CuZr16Ca2C8N8 in C2, no. 5 by ML-r2SCAN => plasma frequency 2.72 eV
TaCs3O4 in P-1, no. 2, (001) face by ML-r2SCAN => surface energy γ 0.19 J m⁻²
P63/mmc Co(10-11) on Pnma YAlO3(110) by ML-r2SCAN+rVV10 with HSE06 band edges (remark: this method failed a lab check) => Schottky barrier Φ_n 3.26 eV
a-Ge45Sb18Te37 by ML-HSE06 (remark: a learned potential made the glass) => estimated bandgap without tail states 1.22 eV